Estimated by a model fitted to DFT

compound; method; remark; work of separation [J/m²]
Ta5N6(10-10)/ZrSi2(010); ML-predicted r2SCAN+rVV10; -; 4.6
Be(0001)/Cu3Au(100); ML-predicted r2SCAN+rVV10; -; 3.5
MnPt(110)/AgInS2(110); ML-predicted r2SCAN+rVV10; this method failed a lab check: work of separation; 1.7
Co2B(110)/hexagonal MoS2(0001); ML-predicted r2SCAN+rVV10; this method failed a lab check: work of separation; 1.7
NbIr(100)/ZrSiSe(001); ML-predicted r2SCAN+rVV10; -; 2.1
Fd-3m LaMg2(111) on Fm-3m YB12(111); ML-predicted r2SCAN+rVV10; -; 4.5
Pd3Sn(100)/WSi2(001); ML-predicted r2SCAN+rVV10; -; 4.2
BaS3(001)/Ag2O(100); ML-predicted r2SCAN+rVV10; -; 1
YMg(110)/NiTe2(0001); ML-predicted r2SCAN+rVV10; -; 2.1
Pt2Si3(0001)/Si(111); ML-predicted r2SCAN+rVV10; this method failed a lab check: work of separation; 3.1
Pm-3m VIr3(100) on P4/nmm LiOH(001); ML-predicted r2SCAN+rVV10; this method failed a lab check: work of separation; 0.8
F-43m CuI(100) on I-42m Cu2HgSiTe4(001); ML-predicted r2SCAN+rVV10; -; 0.8
Pt2Si3(0001)/cubic La(111); ML-predicted r2SCAN+rVV10; -; 3.6
Y(0001)/CdF2(111); ML-predicted r2SCAN+rVV10; this method failed a lab check: a work of adhesion's change between two substrates; 3.2
Mo2C(010)/Fe4N(111); ML-predicted r2SCAN+rVV10; -; 4.8
Fm-3m Co(111) on Pnma Co2Si(101); ML-predicted r2SCAN+rVV10; -; 4.6